Approximate values from a learned model for materials that may not exist (not simulated directly):

compound	space group	system	functional	surface energy σ [J/m^2]
tetragonal SrNi$_{4}$Zn$_{8}$ intermetallic	I4/mmm	(100) surface plane	ML-r2SCAN	1.16
CaHfS3	Pnma	(102) surface	ML-r2SCAN	0.71
monoclinic hafnium titanium vanadium nitride (Hf$_{2}$Ti$_{7}$VN$_{10}$)	Pm	(010) surface plane	ML-r2SCAN	1.56
rhombohedral ZrSb$_{2}$H (11$\bar{2}$0)	R3m	-	ML-r2SCAN	0.59
orthorhombic cesium magnesium aluminum telluride (Cs$_{2}$Mg$_{3}$Al$_{6}$Te$_{13}$)	Pnma	(031) surface plane	ML-r2SCAN	0.31
rhombohedral nickel indium tin antimonide (Ni$_{2}$InSn$_{2}$Sb)	R$\bar{3}$m	(10$\bar{1}$7) surface plane	ML-r2SCAN	0.75
tetragonal magnesium mercury telluride (MgHgTe$_{2}$)	I$\bar{4}$2d	(100) surface plane	ML-r2SCAN	0.29
cubic VCu$_{4}$Sn intermetallic	F$\bar{4}$3m	(111) surface plane	ML-r2SCAN	1.41
tetragonal LiEuPS$_{4}$ (110)	I4$_{1}$/acd	-	ML-r²SCAN+rVV10	0.45
hexagonal Zr$_{4}$Te$_{4}$SeS$_{3}$ (11$\bar{2}$2)	P6$_{3}$/mcm	-	ML-r²SCAN+rVV10	0.50
triclinic sodium lithium chromium oxide (NaLiCrO$_{4}$)	P$\bar{1}$	($\bar{1}$11) surface plane	ML-r²SCAN+U	0.33
Y3Ag2Si2	I4mm	(105) surface	ML-r2SCAN	1.19